Machine-learning estimates, not calculations

## rhombohedral CaMgC2O6(10-14) covered by cubic SrHg(100)
estimated r²SCAN+rVV10 results
remark: this method failed a lab check: work of separation
work of separation: 0.68 J m-2

## cubic BeS(110) covered by β-Ta2N(10-10)
estimated r²SCAN+rVV10 results
remark: this method failed a lab check: work of separation
work of separation: 1.89 J m-2